Output of a DFT surrogate for materials that may not exist

When Ga16Ge4Se7S21 (P-3m1) is calculated with ML-DFT-r2SCAN, the predicted band gap is 1.53 eV.
When the (10-10) surface of GdGaTl (P63/mmc) is calculated with ML-DFT-r2SCAN, the electron work function is 4.25 eV.
We ran ML-DFT-r2SCAN on Cs7Li4Ca8P9 (No. 216) and found that its bulk modulus is 27.9 GPa.
When Sr2MgTl2W2O12 (No. 14) is calculated with ML-DFT-HSE06, the predicted band gap is 3.19 eV.
We ran ML-HSE06, on the structure from r2SCAN+rVV10 on CrMoSe4 (No. 187) and found that its optical dielectric constant ε∞ calculated with HSE06 is 15.3.
When N_O in Na2MgHfO4 (No. 82) is calculated with ML-DD-RSH-CAM (remark: further charges may be stable), the (-/0) CTL above the VBM is 4.79 eV.
When Bi17Ta3O34 (P1) is calculated with ML-r2SCAN+U+rVV10, the modulus of rigidity is 40.4 GPa.
We ran ML-r2SCAN+rVV10 on 75.4HfO2–19.8Al2O3–4.8ZrO2 glass (mol%) (remark: a learned potential made the glass) and found that its mass per unit volume is 7.71 g/cm³.
When Cl_O in KHTeO3 (No. 2) (at the allowed chemical potentials that minimize its formation energy) is calculated with ML-r2SCAN with HSE06 band edges (remark: further charges may be stable), the defect formation energy at mid-gap is 1.60 eV.
We ran ML-r2SCAN with HSE06 band edges on N_O in yttrium orthoniobate (YNbO4) (No. 88) (remark: further charges may be stable) and found that its (0/+) CTL above the VBM is 1.95 eV.
We ran ML-r2SCAN+rVV10 with HSE06 band edges on hexagonal C(0001)/cubic Dy2O3(110) (remark: this method failed a lab check; 4f levels left out) and found that its n-type barrier height is 4.00 eV.
We ran ML-r2SCAN+rVV10 on the (21-1) face of Na3InBi2 (No. 14) and found that its ionisation energy is 3.49 eV.
When Li8Ta4MnBi3O24 (No. 13) is calculated with ML-r2SCAN+rVV10, the CBM effective mass is 1.28 m0.
When Ba19CeAs9N5 (No. 1) is calculated with ML-DFT-r2SCAN, the hole effective mass is 2.26 m0.
When the a-Al2O3–Cu3Ir interface is calculated with ML-DFT-r2SCAN (remark: a learned potential made the glass; this method failed a lab check), the eWF is 4.25 eV.
When an amorphous SiO2/HfO2 gate stack with 75% Tl–25% Sc oxide dipole layer is calculated with ML-DFT-r2SCAN (remark: a learned potential made the glass; this method failed a lab check; the HfO2 is largely crystalline), the Vth change is -1.001 V.